Hf-Nb-O glass (cation ratio Hf:Nb = 93:7) / ML-r²SCAN+rVV10 (remark: a learned potential made the glass) / Young's modulus: 147 GPa